# ML estimates for possibly hypothetical materials

When Ti4Fe12SiSn3Sb20 [I4/m] is calculated with ML-r2SCAN+rVV10, the B0 is 67 GPa.

When La3Po2Se [R3m, No. 160] is calculated with ML-r2SCAN+rVV10, the Drude plasma frequency is 3.06 eV.

When Nb20WO53 [P4/m] is calculated with ML-DFT (r2SCAN), the ΔHf is -2.84 eV per atom.

We ran ML-r2SCAN+U and HSE06 on FeAsO4·H2O [C2/c, No. 15] and found that its εs is 9.7.

We ran ML-r2SCAN+U on HoErMo2Br2O8 [Cmcm, No. 63] (remark: without LO-TO splitting) and found that its highest Γ-point phonon frequency is 992 cm-1.

We ran ML-DFT (r2SCAN) on amorphous La40Sr35Zr25 oxide (remark: a learned potential made the glass) and found that its dielectric constant κ (static) is 20.6.

When KSi2C2SN5 [C2, No. 5] is calculated with ML-hybrid DFT (HSE06), the high-frequency relative permittivity is 3.01.

When melt-quenched amorphous Hf-Zr-O-N (cation ratio Hf:Zr = 71:29, N/(N+O) = 0.36) is calculated with ML-r2SCAN with HSE06's shift (remark: a learned potential made the glass; this method failed a lab check), the estimated Eg (Tauc) is 3.38 eV.

We ran ML-DFT (r2SCAN) on Ra2MgB6O12 [R-3, No. 148] and found that its conduction-band effective mass is 0.50 m0.

We ran ML-DFT (r2SCAN) on a-W–Zr–Co–B (62 at.% W, 19 at.% Zr, 15 at.% Co and 4 at.% B) (remark: a learned potential made the glass) and found that its formation energy per atom is 0.26 eV per atom.

We ran ML-r2SCAN+U+rVV10 on LiMnP3O9 [C2/m, No. 12] and found that its hole effective mass is 18.0 m0.

When OsCo3 [P4/nmm] is calculated with ML-DFT (r2SCAN), the Drude plasma frequency is 5.30 eV.

When Hf2S [P63/mmc, No. 194] is calculated with ML-r2SCAN, quasi-harmonic to first order, the r²SCAN orientation-averaged coefficient of linear thermal expansion at 300 K is 6.9 ppm/°C.

When a MnNi14As(103) slab [P4/mmm, No. 123] is calculated with ML-DFT (r2SCAN), the workfunction is 4.70 eV.

We ran ML-DFT (r2SCAN) on a Nb2Co4Zn3(20-1) slab [C2/m, No. 12] and found that its surface energy σ is 2.05 J/m².

When a Ca3Al3SbSi2O14(10-10) slab [P321, No. 150] (from the bulk band edges) is calculated with ML-hybrid DFT (HSE06), the E_vac − E_VBM is 8.91 eV.